Neural-network predictions for known or invented materials:

ML-hybrid DFT (HSE06) run on C9H5N3S [P-1], interstitial N (remark: further charges may be stable) finished: transition level above valence band (+1/0) = 0.6 eV
ML-DD-RSH-CAM run on trigonal BaPdTeO6 [P312, no. 149], O-site N (N_O) (remark: further charges may be stable) finished: transition level above valence band (+1/0) = 1.0 eV
ML-hybrid DFT (HSE06) run on triclinic SrAl2Si9Se6S16 [P-1, no. 2], S on the Al site (S_Al) (remark: further charges may be stable) finished: transition level above valence band (+1/0) = 1.0 eV
ML-r2SCAN+rVV10 with HSE06 band edges run on tetragonal AgIn5Se8 [P-42m, no. 111], Ag-site Sr (Sr_Ag) (remark: further charges may be stable) finished: transition level above valence band (+1/0) = 1.2 eV
ML-r2SCAN with HSE06 band edges run on cubic GaAl3As4 [P-43m, no. 215], As on the Ga site (As_Ga) (remark: further charges may be stable) finished: transition level above valence band (+1/0) = 1.0 eV
ML-r2SCAN with HSE06 band edges run on triclinic Hf7ZrO16 [P1, no. 1], O-site F (F_O) (remark: further charges may be stable) finished: transition level above valence band (+1/0) = 5.2 eV
ML-DD-RSH-CAM run on cubic ZnS2 (zinc disulfide) [Pa-3, no. 205], Zn self-interstitial (Zn_i) (remark: further charges may be stable) finished: transition level above valence band (+1/0) = 1.4 eV
ML-r2SCAN with HSE06 band edges run on hexagonal BN (boron nitride) [P6_3mc, no. 186], H interstitial (H_i) (remark: further charges may be stable) finished: transition level above valence band (+1/0) = 3.7 eV
ML-hybrid DFT (HSE06) run on triclinic Zn3As3SeO8 [P-1, no. 2], O vacancy (V_O) (remark: further charges may be stable) finished: transition level above valence band (+1/0) = 1.4 eV
ML-hybrid DFT (HSE06) run on orthorhombic MoO3 (molybdic oxide) [Pna2_1, no. 33], Rb interstitial (Rb_i) (remark: further charges may be stable) finished: transition level above valence band (+1/0) = 3.0 eV
ML-hybrid DFT (HSE06) run on tetragonal In2AsP [I-42d, no. 122], H interstitial (H_i) (remark: further charges may be stable) finished: transition level above valence band (+1/0) = 0.9 eV
ML-hybrid DFT (HSE06) run on hexagonal SiP2O7 (silicon pyrophosphate) [P6_3/m, no. 176], O-site C (C_O) (remark: further charges may be stable) finished: transition level above valence band (+1/0) = 2.8 eV
ML-r2SCAN with HSE06 band edges run on CdP2 [P43212], C on P's site (remark: further charges may be stable) finished: transition level above valence band (+1/0) = 0.4 eV
ML-r2SCAN with HSE06 band edges run on monoclinic PtHfO4 [P2/c, no. 13], Hf-site Ca (Ca_Hf) (remark: further charges may be stable) finished: transition level above valence band (+1/0) = 0.4 eV
ML-hybrid DFT (HSE06) run on rhombohedral Na4TlY3O8 [R-3m, no. 166], Y on the Tl site (Y_Tl) (remark: further charges may be stable) finished: transition level above valence band (+1/0) = 0.3 eV
ML-r2SCAN with HSE06 band edges run on monoclinic Ga2Si2O7 [P2_1/c, no. 14], Ga-site Mg (Mg_Ga) (remark: further charges may be stable) finished: transition level above valence band (+1/0) = 0.5 eV
ML-hybrid DFT (HSE06) run on cubic Cs2TlRhF6 [Fm-3m, no. 225], F vacancy (V_F) (remark: further charges may be stable) finished: transition level above valence band (+1/0) = 1.4 eV
ML-r2SCAN with HSE06 band edges run on tetragonal Ba2HfO4 [I4/mmm, no. 139], Hf-site Nb (Nb_Hf) (remark: further charges may be stable) finished: transition level above valence band (+1/0) = 3.8 eV
ML-hybrid DFT (HSE06) run on orthorhombic Li4GeO4 (lithium orthogermanate) [Cmcm, no. 63], O-site C (C_O) (remark: further charges may be stable) finished: transition level above valence band (+1/0) = 2.7 eV
ML-hybrid DFT (HSE06) run on CrMoO4 [Cmm2], interstitial Cr (remark: further charges may be stable) finished: transition level above valence band (+1/0) = 1.7 eV
ML-hybrid DFT (HSE06) run on CdZnSbAs [P21/c], S on As's site (remark: further charges may be stable) finished: transition level above valence band (+1/0) = 0.4 eV
ML-hybrid DFT (HSE06) run on Y6MoO12 [R-3], interstitial H (remark: further charges may be stable) finished: transition level above valence band (+1/0) = 2.8 eV
ML-hybrid DFT (HSE06) run on orthorhombic Li6SbBr3 [Ibca, no. 73], Br self-interstitial (Br_i) (remark: further charges may be stable) finished: transition level above valence band (+1/0) = 0.7 eV
ML-r2SCAN with HSE06 band edges run on tetragonal BeCO2 [I-4m2, no. 119], Be-site Mn (Mn_Be) (remark: further charges may be stable) finished: transition level above valence band (+1/0) = 1.3 eV